## (310)-oriented B2 thallium chloride surface
ML-r2SCAN+rVV10 results
specific surface energy: 0.3 J m⁻²

## Fm-3m NiO(100) on F-43m InAs(110)
ML-r2SCAN+rVV10 results
remark: this method failed a lab check
W_sep: 0.7 J m⁻²